Provenance: each value below was estimated by a machine-learned model emulating the named method, and none was calculated or measured. Some random noise has been added.

For the Eb for neutral defects (positive means attraction) for Y on Ge's site next to interstitial N in diamond-cubic Ge (Fd-3m), the ML-HSE value is 2.28 eV.
The ML-r²SCAN number for the relaxed adhesion energy (work per area to split the interface, minimized over which surface keeps the impurity) of indium(101) in contact with Sr-terminated strontium molybdate(IV) (001) (cubic perovskite type) across an interface containing 0.38 ML of N (remark: not checked against measurements) is 0.98 J/m².
Estimated association energy for neutral defects (energy cost of separating the pair) for interstitial C next to interstitial Cu in diamond-cubic Ge (Fd-3m) (ML-HSE): 1.00 eV.
For a complex of Li on a lattice site and B in an interstitial position ($\mathrm{Li_{Ge}}$–$\mathrm{B_{i}}$) in diamond-cubic Ge (Fd-3m), ML-HSE gives the association energy (neutral pair from neutral constituents, energy cost of separating the pair) as about 4.2 eV.
Modelling Cu at an interstitial site at the boundary between silicon(100) and a film of a-Mg0.8Al0.2O1.1 (remark: an idealized interface; a learned potential made the glass) with ML-r²SCAN, one finds that the interface segregation energy (lowest-energy interface site minus semiconductor bulk site) is 0.0 eV.
With the ML-r²SCAN functional, the relaxed interfacial work of separation for antimony(0001) in contact with yttrium hexaboride (111) (calcium hexaboride type) across an interface containing 12.1 P atoms per square nanometre (remark: not checked against measurements) works out to 0.02 J/m².
With ML-HSE, the association energy (energy cost of separating the pair) for neutral defects for strontium substituting for silicon paired with arsenic substituting for silicon in zinc-blende Si0.5Ge0.5 (#216, an ordered alloy) is 1.2 eV.
The predicted segregation energy for the HfW2 (relaxed from COD 1538989)/silicon(110) heterointerface hosting substitutional Bi (remark: an idealized interface), using ML-r²SCAN, is -0.7 eV.
We report the ML-HSE binding energy (positive if they attract) (between neutral defects) for the F–S complex (F_{i}–S_{i}) in zinc-blende ZnTe as about 1.62 eV.
The entry for the Fe_i defect located at the SiGe3(001)/a-Dy0.6Hf0.4O1.7 boundary (remark: an idealized interface; a learned potential made the glass) records the ML-r²SCAN energy of segregation (dopant at the optimal interface site minus dopant in the semiconductor) as -4.2 eV.
For one Se atom in place of a host Si atom in the interfacial region of a-Ti0.8Si0.2O2/SiGe(100) (remark: an idealized interface; a learned potential made the glass), we find the ML-r²SCAN best-site segregation energy to be -1.17 eV.
Using ML-HSE, we find that the E_bind for neutral defects (positive means attraction) for a B–Li defect pair (B_Ge–Li_Ge) in Ge is 0.4 eV.
Next is an extra Pt atom between lattice sites attached to a vacancy decorated with three Te on adjacent substitutional sites in elemental silicon (remark: all defects neutral), where ML-HSE puts the interstitial-to-cluster binding energy at 1.5 eV.
Turning to a layer of gold(001) on a substrate of titanium nitride (001) (rock salt type) with S at 1.10 monolayer coverage sandwiched between them (remark: this method has passed no lab check, and failed one on pairs that react), the ML-r²SCAN+rVV10 relaxed separation work amounts to 0.35 J/m².
